A fitted model's guesses for known or invented materials (not simulated directly):

| formula | space group | system | functional | remark | result |
|---|---|---|---|---|---|
| TaV<sub>2</sub>/boron phosphide (110) stack | - | - | ML-DFT (r2SCAN) | - | specific interfacial energy 0.6 J m⁻² |
| Ir<sub>2</sub>NbTaCa (116) surface | I-4m2, tetragonal | - | ML-DFT (r2SCAN) | - | specific surface energy 1.9 J m⁻² |
| scandium arsenate | P2<sub>1</sub>/c, monoclinic | at 300 K | ML-DFT (r2SCAN) | - | isotopically pure lattice thermal conductivity 7 W/mK |
| Er2O2Te | P-3m1 | (0001) surface, from the bulk band edges | ML-hybrid DFT (HSE06) | 4f levels left out | ionization potential (IP) 4.3 eV |
| Zn<sub>2</sub>Si<sub>3</sub>O<sub>8</sub> | P-1, triclinic | - | ML-r2SCAN+U | without LO-TO splitting | highest Γ-point phonon frequency 1132 cm⁻¹ |
| PbLiSbS<sub>3</sub> | P2<sub>1</sub>/c, monoclinic | neutral sulfur monovacancy (V<sub>S</sub>), S-rich | ML-DFT (r2SCAN) | - | ΔE<sub>f</sub> 1.7 eV |
| amorphous Si70Mg20Ti10 oxide | - | - | ML-hybrid DFT (HSE06) | a learned potential made the glass | predicted bandgap energy with band tails included 4.5 eV |
| TiInO<sub>3</sub> | P-31m, trigonal | - | ML-hybrid DFT (HSE06) | - | predicted band-gap energy 3.2 eV |